Estimates for ideal, clean interfaces

Within surrogate r2SCAN+rVV10, Cmcm LaRh(010) on P63/mcm Y5Si3(10-10) is found to have a W_sep of 1.81 J/m².
CrB4(100) [Pnnm] covered by ScAl3(110) [Pm-3m] was studied in surrogate r2SCAN+rVV10, where its W_sep equals 4.26 J/m².
Within surrogate r2SCAN+rVV10, Zn2SnO4(001) [Imma] [spinel (100)] covered by MgH2(100) [P42/mnm] is found to have a W_sep of 1.82 J/m².
Within surrogate r2SCAN+rVV10, Pm-3m ZrRu(111) on Pa-3 RuTe2(111) (remark: this method failed a lab check: work of separation) is found to have a W_sep of 3.28 J/m².
Within surrogate r2SCAN+rVV10, BiFeO3(11-20) [R3c] covered by RuO2(100) [P42/mnm] (remark: this method failed a lab check: work of separation) is found to have a W_sep of 2.58 J/m².
Within surrogate r2SCAN+rVV10, Cs2S3(110) [Cmc21] covered by TaB(010) [Cmcm] (remark: this method failed a lab check: work of separation) is found to have a W_sep of 1.25 J/m².
Within surrogate r2SCAN+rVV10, BaTiO3(100) [P4mm] covered by ZnCr2O4(100) [Fd-3m] is found to have a W_sep of 2.05 J/m².
Tb(10-11) [P63/mmc] covered by Er(10-10) [P63/mmc] was studied in surrogate r2SCAN+rVV10, where its W_sep equals 2 J/m².
Within surrogate r2SCAN+rVV10, ZnF2(110) [P42/mnm] covered by MoP(10-11) [P-6m2] (remark: this method failed a lab check: work of separation) is found to have a W_sep of 1 J/m².
Within surrogate r2SCAN+rVV10, GeAsSe(001) [Pnna] covered by K2PtCl4(001) [P4/mmm] is found to have a W_sep of 0.16 J/m².
TiN(001) on top of Si2N2O(010) (sinoite type) was studied in surrogate r2SCAN+rVV10 (remark: this method failed its lab check), where its W_sep equals 1.82 J/m².
TaN(10-10) [P-62m] covered by ThIr5(11-21) [P6/mmm] was studied in surrogate r2SCAN+rVV10, where its W_sep equals 4.64 J/m².
Ru(0001) on LaGaO3(010) (orthorhombic perovskite structure) was studied in surrogate r2SCAN+rVV10 (remark: this method failed a lab check: a work of adhesion's change between two substrates), where its W_sep equals 2.24 J/m².
Within surrogate r2SCAN+rVV10, Rh(111) on top of Sn-terminated Zr2SnC(0001) (211 MAX type) (remark: this method has passed no lab check, and failed one on pairs that react) is found to have a W_sep of 3.77 J/m².
Tc(0001) [P63/mmc] covered by SrRuO3(010) [Pnma] was studied in surrogate r2SCAN+rVV10, where its W_sep equals 4.01 J/m².
Within surrogate r2SCAN+rVV10, Rh(001) on ZrO2(110) (polar orthorhombic hafnia structure) (remark: this method failed a lab check: a work of adhesion's change between two substrates) is found to have a W_sep of 1.82 J/m².
Fm-3m Ni(100) on I-42d CuInTe2(110) was studied in surrogate r2SCAN+rVV10 (remark: this method failed a lab check: work of separation), where its W_sep equals 1.98 J/m².
Within surrogate r2SCAN+rVV10, LaGaO3(100) [Pnma] covered by Ir2Si(010) [Pnma] (remark: this method failed a lab check: work of separation) is found to have a W_sep of 1.92 J/m².
P42/mnm CoGa3(100) on P-4m2 AlInAs2(100) [zincblende (110)] was studied in surrogate r2SCAN+rVV10 (remark: this method failed a lab check: work of separation), where its W_sep equals 1.38 J/m².
Within surrogate r2SCAN+rVV10, NdZn(100) [Pm-3m] covered by TiAl3(001) [I4/mmm] is found to have a W_sep of 2.95 J/m².
Within surrogate r2SCAN+rVV10, Nb5Te4(100) [I4/m] covered by Mo3Te4(01-12) [R-3] is found to have a W_sep of 1.03 J/m².
Pnma Cr3C2(001) on I-42d CdSiAs2(110) was studied in surrogate r2SCAN+rVV10 (remark: this method failed a lab check: work of separation), where its W_sep equals 2.66 J/m².
Tb(0001) [P63/mmc] covered by LaZn(110) [Pm-3m] was studied in surrogate r2SCAN+rVV10, where its W_sep equals 2.03 J/m².
Ta(110) on top of PtCoO2(01−12) (delafossite type) was studied in surrogate r2SCAN+rVV10 (remark: this method has passed no lab check, and failed one on pairs that react), where its W_sep equals 4.24 J/m².
Within surrogate r2SCAN+rVV10, Na3OCl(110) [Pm-3m] covered by CrSi2(10-10) [P6222] is found to have a W_sep of 2.17 J/m².
IrSi(010) [Pnma] covered by La(0001) [P63/mmc] was studied in surrogate r2SCAN+rVV10, where its W_sep equals 3.72 J/m².
ScTe(10-13) [P63/mmc] covered by Rh(110) [Fm-3m] was studied in surrogate r2SCAN+rVV10, where its W_sep equals 3.78 J/m².
Th2N2Te(103) [I4/mmm] covered by Ta2GaC(0001) [P63/mmc] was studied in surrogate r2SCAN+rVV10 (remark: this method failed a lab check: work of separation), where its W_sep equals 2.35 J/m².
Pm-3m ScAl3(110) on R-3m KTbS2(10-14) was studied in surrogate r2SCAN+rVV10 (remark: this method failed a lab check: work of separation), where its W_sep equals 1.18 J/m².
NbTe2(20-1) [C2/m] covered by K(100) [Im-3m] was studied in surrogate r2SCAN+rVV10, where its W_sep equals 0.93 J/m².
PbI2(0001) [P63mc] covered by Pt(100) [Fm-3m] was studied in surrogate r2SCAN+rVV10 (remark: this method failed a lab check: work of separation), where its W_sep equals 0.91 J/m².
Cmcm Hf3AlN(001) on I4/mcm TiSb2(110) was studied in surrogate r2SCAN+rVV10, where its W_sep equals 2.2 J/m².